Task: estimate the ML-HSE06 hybrid DFT result for P2Sn3Te2S4 (space group I-4).
Answer: estimated band gap Eg 0.85 eV

Q: What does ML-HSE06 hybrid DFT give for Mg4BeSe5 (space group I-4)?
A: The estimated band gap Eg is 3.81 eV.

Task: estimate the ML-HSE06 hybrid DFT result for LiTl3Ce3S8 (space group Cc).
Answer: estimated band gap Eg 1.46 eV

Q: What does ML-HSE06 hybrid DFT give for Cs4PF (space group C2/c)?
A: The estimated band gap Eg is 0.68 eV.

Q: What does ML-HSE06 hybrid DFT give for C41H35FeNP2 (space group P1)?
A: The estimated band gap Eg is 3.65 eV.

Q: What does ML-HSE06 hybrid DFT give for RbMoO2F3 (space group Imma)?
A: The estimated band gap Eg is 5.12 eV.

Q: What does ML-HSE06 hybrid DFT give for NaYPo2 (space group R-3m)?
A: The estimated band gap Eg is 1.51 eV.

Task: estimate the ML-HSE06 hybrid DFT result for KLaSeS (space group R3m).
Answer: estimated band gap Eg 3.15 eV

Task: estimate the ML-HSE06 hybrid DFT result for Tl4H3La8 (space group C2/m).
Answer: estimated band gap Eg 0.00 eV

Task: estimate the ML-HSE06 hybrid DFT result for Na3B12RhSn16O48 (space group P1).
Answer: estimated band gap Eg 2.51 eV

Task: estimate the ML-DD-r2SCANH with spin-orbit coupling result for CuHgGaS3 (space group Cm).
Answer: estimated band gap Eg 0.98 eV

Task: estimate the ML-HSE06 hybrid DFT result for Ge3P4 (space group Cmcm).
Answer: estimated band gap Eg 0.10 eV